Provenance: each value below was estimated by a machine-learned model emulating the named method, and none was calculated or measured. Some random noise has been added.

For the Co_i defect placed at the amorphous Dy0.6Hf0.4O1.7-on-SiGe3(001) interface (remark: an idealized interface; a learned potential made the glass), we find the surrogate r2SCAN bulk-to-interface transfer energy (dopant energy at the best interface site minus that in the semiconductor) to be -1.6 eV.
The binding energy (cost of moving the two defects far apart, all species neutral) obtained with surrogate HSE06 for a single Bi atom replacing O and B on the Ce sublattice in adjacent positions in the fluorite CeO2 lattice is 4.4 eV.
Modelling one Cd atom in place of a host Ge atom and substitutional Ta on the Si site side by side in SiGe, ordered as zinc blende (the real alloy is random) with surrogate HSE06, one finds that the association energy (energy released on pairing, with all species neutral) is 1.6 eV.
What does surrogate HSE06 give for the neutral-state binding energy of 4H-SiC containing Co at an interstitial site and the B_Si substitutional defect as nearest neighbours? 3.22 eV.
The neutral-pair binding energy (positive when the pair is more stable than its separate neutral parts) for the Sb-on-O substitution immediately neighbouring one Mn atom in an interstitial position in LaAlO3, according to surrogate HSE06, is 3.88 eV.
For S at a site normally held by Si at the plane of contact between amorphous La0.8Si0.2O1.6 and Si(001) (remark: an idealized interface; a learned potential made the glass), the bulk-to-interface segregation energy expected from surrogate r2SCAN is -1.9 eV.
The pair stabilization energy (energy saved by combining two neutral defects into a neutral complex) for the nearest-neighbour configuration of substitutional Se and N on a host lattice site in germanium, according to surrogate HSE06, is 2.3 eV.
If you need the neutral complex binding energy for a single Ca atom replacing In and one B atom in place of a host In atom on neighbouring sites in InGaAs2 (P-4m2), surrogate HSE06 gives 0.53 eV.
For Zn on the Si sublattice at the interface of SiGe(110) with an overlayer of NbSn2 (remark: an idealized interface), the solute segregation energy (energy with the dopant at its preferred interface site less that with it in the semiconductor) expected from surrogate r2SCAN is about -1.9 eV.
With surrogate HSE06, the neutral-state binding energy for the first-neighbour pair formed by the Mn_i defect and a single Sc interstitial in bulk 2H-WS2 is 0.58 eV.
Note that the surrogate r2SCAN work of separation (relaxed separated slabs minus the joined interface, per unit area, with the impurity on its preferred side) for the Ag(001)/rutile-type IrO2(100) boundary decorated with 1 ML of F (remark: not checked against measurements) is 1.52 J/m2.
The surrogate HSE06 functional places the neutral-interstitial binding energy for Mo at an interstitial site attached to a vacancy whose nearest neighbours include three N in silicon at 1.6 eV.
